Values estimated by a neural network for materials that may not exist.

[ML-r²SCAN shifted to the HSE06 gap] hilgardite-type Eu2B5O9Br: Vd = 34.7
[ML-r²SCAN+rVV10 shifted to the HSE06 gap] CdCu2P2O6 (C2/c): Vd = 25.9
[ML-r²SCAN shifted to the HSE06 gap + spin-orbit coupling] Na3Li2PuGe3O12 (C2/m): Vd = 16.6
[ML-r²SCAN+rVV10 shifted to the HSE06 gap] WTe2O7 (P-1): Vd = 21.0
[ML-r²SCAN+rVV10 shifted to the HSE06 gap] C11H15N3O3Mo (P-1): Vd = 19.3
[ML-r²SCAN shifted to the HSE06 gap] TlTa3O12S2 (P-3m1): Vd = 26.3
[ML-r²SCAN+rVV10 shifted to the HSE06 gap] YScPo2S9 (C2): Vd = 6.5
[ML-r²SCAN shifted to the HSE06 gap] SnF4 (P212121): Vd = 65